Surrogate-model predictions

Crystal  Method  Remark  W$_{sep}$ [J m-2]
Fd-3m Bi2Ir2O7(100) on Fd-3m LaNi2(100)  surrogate r²SCAN+rVV10  -  4.87
VB(111)/PaIr$_{3}$(110)  surrogate r²SCAN+rVV10  -  4.96
monoclinic HfO$_{2}$(111)/InNbO$_{4}$(11$\bar{1}$)  surrogate r²SCAN+rVV10  -  2.63
Ti$_{5}$Te$_{4}$(110)/Ti$_{2}$N(110)  surrogate r²SCAN+rVV10  -  2.15
I4/mmm TiH2(101) on Pm-3m YbIn(100)  surrogate r²SCAN+rVV10  -  1.77
Fm-3m Co(111) on P-62m NaO(10-10)  surrogate r²SCAN+rVV10  this method failed a lab check: work of separation  2.79
CoGe$_{2}$(110)/Ta$_{2}$AlC(0001)  surrogate r²SCAN+rVV10  -  4.84
RuP$_{2}$(001)/ThCu$_{2}$P$_{2}$(10$\bar{1}$1)  surrogate r²SCAN+rVV10  -  1.74